According to ML-r²SCAN, La3Cd on top of a-HfSiO4 (remark: a learned potential made the glass) has a work of adhesion Wad for rigid separation of 2.6 J/m².
According to ML-r2SCAN+rVV10, a-Ge–Te–Se (34 at.% Ge, 30 at.% Te and 36 at.% Se) (remark: a learned potential made the glass) has a per-atom formation energy of -0.1 eV per atom.
At the ML-r²SCAN level, MnZnCr2Fe2Sb2 in #123 shows a ħω_p of 2.9 eV.
According to ML-r²SCAN, Ti7Ta5C9 in #8 has a K0 of 236 GPa.
According to ML-r2SCAN with hybrid band edges, SiGe with an a-Si0.7Ga0.3O1.85 overlayer (remark: a learned potential made the glass; this method failed a lab check) has a conduction band offset (Si0.7Ga0.3O1.85 minus SiGe) of 2.2 eV.
According to ML-r²SCAN, amorphous Sn45Ga31Ge24 oxide (remark: a learned potential made the glass) has a static dielectric constant of 12.
At the ML-r²SCAN level, the (100) surface of Sr3MgAl4 in #59 shows a work function of 3.2 eV.
According to ML-r2SCAN+rVV10 with HSE06 band edges, the Re(0001)/LiGaO2(100) interface has an Ec − EF at the interface of 1.6 eV.
At the ML-r2SCAN+rVV10 level, K2IrBr6 in Fm-3m shows a formation enthalpy of -1.1 eV per atom.
At the ML-r²SCAN level, amorphous Si53B38Ba5Ge4 oxide (remark: a learned potential made the glass) shows a static dielectric constant of 4.4.
At the ML-r2SCAN+rVV10 with HSE06 band edges level, a N(Te) center in Zn4TeSe3 in #160 (optimal growth conditions for forming the defect) (remark: further charges may be stable) shows a defect formation energy at mid-gap of 1.0 eV.
At the ML-r²SCAN level, Pd5Al in P-62m shows a predicted band gap of 0.0 eV.